{"formula": "cesium tetrabromomanganate", "sg": "Pnma", "xc": "ML-r²SCAN+U+rVV10 and HSE06", "static ε_r": 6.5}
{"formula": "C₄₈H₂₆S₂", "sg": "C2", "xc": "ML-r²SCAN and r²SCAN+rVV10", "static ε_r": 4.0}
{"formula": "CsKHf2As2Se2", "sg": "R3m", "xc": "ML-r²SCAN and r²SCAN+rVV10", "static ε_r": 24}
{"formula": "Cs4NiPtAs4", "sg": "Amm2", "xc": "ML-r2SCAN meta-GGA", "static ε_r": 12}
{"formula": "Bi₂CaTiO₆", "sg": "R3", "xc": "ML-HSE06 hybrid DFT", "static ε_r": 36}
{"formula": "Cd(NH₃)₂Br₂", "sg": "C2", "xc": "ML-r2SCAN meta-GGA", "static ε_r": 6.2}
{"formula": "Al2Te12MoW9O12", "sg": "Cm", "xc": "ML-r²SCAN and r²SCAN+rVV10", "static ε_r": 14}
{"formula": "Ga2B2Sb3As", "sg": "C2", "xc": "ML-r²SCANh", "static ε_r": 14}
{"formula": "tripotassium antimonide", "sg": "Fm3̄m", "xc": "ML-r²SCAN and r²SCAN+rVV10", "static ε_r": 15}
{"formula": "Cs₂TcO₃F₃", "sg": "P6₃mc", "xc": "ML-r2SCAN meta-GGA", "static ε_r": 6.4}
{"formula": "Ba7I2F12", "sg": "P-6", "xc": "ML-r2SCAN meta-GGA", "static ε_r": 10}
{"formula": "Ba₂(C₂O₄)Cl₂", "sg": "C2/m", "xc": "ML-r2SCAN meta-GGA", "static ε_r": 7}
{"formula": "Cu₃Co₃Te₂O₁₂", "sg": "I2₁3", "xc": "ML-r²SCAN+U and HSE06", "static ε_r": 12}
{"formula": "Sr3SnBr4F4", "sg": "P4mm", "xc": "ML-r2SCAN meta-GGA", "static ε_r": 19}
{"formula": "RbBaGeNbO₆", "sg": "R3m", "xc": "ML-r2SCAN meta-GGA", "static ε_r": 26}
{"formula": "Hg₃Ga₂S₆", "sg": "C2", "xc": "ML-r²SCAN and r²SCAN+rVV10", "static ε_r": 15}
{"formula": "Sr₂BeSi₂O₇", "sg": "P4₂/mnm", "xc": "ML-r²SCANh", "static ε_r": 8}
{"formula": "Li4CaPtS4", "sg": "C2/m", "xc": "ML-HSEsol", "static ε_r": 10}
{"formula": "Li₂SnSiTe₄", "sg": "P4̄", "xc": "ML-r²SCAN and r²SCAN+rVV10", "static ε_r": 18}
{"formula": "Mg₄Ti₃O₁₀", "sg": "Fmm2", "xc": "ML-r2SCAN meta-GGA", "static ε_r": 35}
{"formula": "ZrOSCl₆", "sg": "P2₁/c", "xc": "ML-PBEsol+U", "static ε_r": 5.7}
{"formula": "Cs2UI4F2", "sg": "P-1", "xc": "ML-r²SCAN+U and HSE06", "static ε_r": 7}
{"formula": "K3Lu(SbO4)2", "sg": "P21/m", "xc": "ML-r2SCAN meta-GGA", "static ε_r": 10}
{"formula": "protoenstatite (magnesium metasilicate)", "xc": "ML-r2SCAN meta-GGA", "static ε_r": 7}